Rough figures, taken from calculations and perturbed at random.

The approximate DFT-r2SCAN value of the highest TS energy among impurity hops for vacancy-mediated N diffusion on the O sublattice in α-quartz silicon dioxide (+1 charge state) (remark: r2SCAN's barrier changed by -0.33 eV from the smaller supercell to the larger, so it may not be converged in the cell's size; In r2SCAN a form with the empty site further from the guest, or the host further rearranged, lies up to 1.1 eV below the lowest compact form; The r2SCAN search in 72 sites also met a path whose top is at only about 3.4 eV) is about 4.4 eV.
The approximate DFT-HSE06 data give the highest TS energy among impurity hops for vacancy-mediated Al diffusion on the Ga sublattice in β-gallium(III) oxide (-3 charge state) (remark: r2SCAN's barrier changed by -0.31 eV from the smaller supercell to the larger, so it may not be converged in the cell's size) as 2.45 eV.
We consider vacancy-mediated F diffusion on the O sublattice in β-gallium(III) oxide (+1 charge state), for which the approximate DFT-HSE06 highest TS energy among impurity hops is about 3.6 eV.
For vacancy-mediated Mg diffusion on the Ga sublattice in β-gallium(III) oxide (-4 charge state) (remark: The guest and the vacancy have formal charges of one sign, so they may repel, and be kept together only by the definition), we find the approximate DFT-r2SCAN highest TS energy among impurity hops to be about 1.4 eV.
